crystal & symmetry & system & theory & remark & result \\
\hline
nickel(II) chromate(1 0 2) slab & P$\bar{1}$ & - & ML-r²SCAN+U+rVV10 & - & IP 7.47 eV \\
Ba6PbMnO2 & Fm-3m & (110) surface & ML-RPBE & - & nitrogen adsorption energy calculated with the RPBE functional -0.32 eV \\
ZrCuNaSe$_{2}$S & Cmcm & - & ML-PBEsol+U & - & static dielectric constant κ 57.8 \\
indium orthovanadate-III & - & Zn$_{\mathrm{In}}$ & ML-HSE06 hybrid DFT & further charges may be stable & transition level ε(+1/0) measured from the VBM 0.47 eV \\
P-6m2 WN(10-10) on Fm-3m RbBr(100) & - & - & ML-r²SCAN+rVV10 & this method failed a lab check & work of separation 0.31 J m-2 \\
GaSb$_{0.875}$As$_{0.125}$/In$_{0.6875}$Al$_{0.1875}$Ga$_{0.125}$As interface, strained to InP (110) & - & - & ML-HSE06+SOC & this method failed a lab check & valence band step from the second layer to the first layer 0.82 eV \\
CdInCl$_{4}$ homobilayer & - & - & ML-r²SCAN+rVV10 & this method failed a lab check & work of separation 0.202 J m-2 \\
Ru$_{3}$MnHf$_{4}$(0 0 1) slab & Pmmm & - & ML-r2SCAN meta-GGA & - & E$_{vac}$ − E$_{F}$ 4.25 eV \\
Sc$_{9}$ErY$_{2}$N$_{12}$ & P6$_{3}$/mmc & - & ML-r2SCAN meta-GGA & - & B$_{0}$ 188 GPa \\
melt-quenched amorphous (Al$_{2}$O$_{3}$)$_{0.375}$(SiO$_{2}$)$_{0.529}$(Sc$_{2}$O$_{3}$)$_{0.096}$ & - & - & an ML model of a learned potential & - & density ρ 2.72 g cm⁻³ \\
MgNb2O6 & P42/mnm & at 300 K & ML-r²SCAN+U & - & lattice thermal conductivity κ$_{pure}$ of isotopically pure material 4.6 W m⁻¹ K⁻¹ \\
AlNa$_{4}$Si$_{7}$ON$_{11}$ & P3$_{1}$ & - & ML-r2SCAN meta-GGA & - & m$_{h}$* 2.88 m₀ \\
Pa3Bi5Pb6AuO23 & Pm & - & ML-r2SCAN meta-GGA & - & modulus of rigidity (G) 33.5 GPa \\
interface between Hf$_{0.6}$Ca$_{0.4}$O$_{0.97}$N$_{0.42}$ and Si & - & - & ML-r²SCAN with hybrid band edges & a learned potential made the glass; this method failed a lab check & conduction band offset (insulator relative to the semiconductor) 1.22 eV \\
β-Ga$_{2}$O$_{3}$/β-AlGaO$_{3}$ interface, strained to β-Al$_{1.5}$Ga$_{0.5}$O$_{3}$ (001) & - & - & an ML model of a dielectric-dependent hybrid+SOC & this method failed a lab check & valence band step from the second layer to the first layer 0.12 eV \\
DyZr3N2 & P-1 & (10-1) surface & ML-r2SCAN meta-GGA & - & E$_{vac}$ − E$_{F}$ 3.05 eV \\